At the ML-r2SCAN+rVV10 level, Pd (001) on an IrO$_{2}$ (100) (rutile type) substrate (remark: this method failed a lab check) shows an ideal work of separation (W$_{sep}$) of 2.50 J m-2.

According to ML-DFT-r2SCAN, the Ga_Y + Y_Ga antisite pair in orthorhombic Sr$_{2}$YGaO$_{5}$ (Ima2, no. 46) (charge: 0) has a swap energy ΔE$_{swap}$ for two nearby atoms of 2.05 eV.

According to ML-DFT-r2SCAN, tetragonal Ti$_{3}$PdZn$_{4}$ (P4/mmm, no. 123) has a plasma frequency of 3.32 eV.

According to ML-r2SCAN+rVV10, the (11-20) surface of HgGa4Sb4S (R3m) has an E$_{vac}$ − E$_{VBM}$ of 4.95 eV.